Rough figures, taken from calculations and perturbed at random

| Compound | Case | Method | Remark | Transition level above valence band (+8/+6) [eV] |
|---|---|---|---|---|
| monoclinic HfO2 | complex of carbon at an oxygen site and sulfur substituting for oxygen | approximate HSE06 | the host may rearrange around C_O–S_O(+8); C_O–S_O(+8) may not be converged; C_O–S_O(+6) may not be converged; a level of C_O–S_O may be missing | 0.81 |